formula	space group	case	theory	remark	result
K2AgTaSe4	P-1	-	ML-r²SCAN+rVV10	-	shear elastic modulus 7.8 GPa
Lu2CaO2	I4/mmm	(1 0 3) facet	ML-r²SCAN	-	WF 2.93 eV
MnPd3	I4/mmm	manganese–palladium anti-site defect pair, charge: 0	ML-r²SCAN	-	total energy change on exchanging the positions of two nearby atoms 0.23 eV
Mg4As3	P-3m1	-	ML-HSE06	-	predicted energy band gap 0.00 eV
Sc6PtZn3	Pmm2	-	ML-r²SCAN	-	formation energy -0.50 eV/atom
melt-quenched amorphous 85Ta2O5–15Bi2O3 (mol%)	-	-	ML-r²SCAN+rVV10	a learned potential made the glass	Young modulus 85 GPa
Pd8Au2Ga	P4/mmm	-	ML-r²SCAN	-	predicted energy band gap 0.00 eV
Au (111)/Y2O3 (110) interface	-	-	ML-r²SCAN+rVV10	this method failed a lab check	separation work 0.98 J m-2
Ca10La21Zn28Ga2Sn3	P4/mmm	-	ML-r²SCAN	-	predicted energy band gap 0.00 eV
Y2Ni3AuGa4	P-4m2	(1 1 2) facet	ML-r²SCAN	-	WF 4.10 eV
Pd15PtCd4	P4/mmm	-	ML-r²SCAN	-	predicted energy band gap 0.00 eV
ScRh3 on Si(111)	-	-	ML-r²SCAN with HSE06 band edges	this method failed a lab check	Schottky barrier to the conduction band 0.55 eV
amorphous Al56As29Sr15 oxide	-	-	ML-r²SCAN	a learned potential made the glass	formation energy per atom -2.83 eV/atom
crystalline Hf3Zr/ZrO2 stack, interfacial oxygen 7 nm⁻²	-	-	ML-r²SCAN	a learned potential made the glass	rigid work of separation 3.19 J m-2
SbAsO3	P21/c	N on O's site, in the growth that favours it most	ML-r²SCAN+rVV10 with HSE06 band edges	further charges may be stable	formation energy with the Fermi level at midgap 2.35 eV
Mn3MoPdRh14	Pmmm	-	ML-r²SCAN	-	bare plasma frequency ω_pl 3.98 eV